Estimates, from a fitted model

For each compound: ML-estimated shear modulus [GPa]; ML-estimated thermal conductivity [W/(m K)]
orthorhombic SrEr0.9Yb0.1O4In (Pnma) | 65, 2.4
YbCuNi | 33.4, 31
CuH4Br2O2 | 10.0, 2.1
S3Os | 49.7, 12
Gd2BaAl2O7 | 94, 2.7
RbMgP2F13 | 12.5, 1.3
Al4Co3Si3HgS16 | 24.9, 1.4
Si2N | 77, 44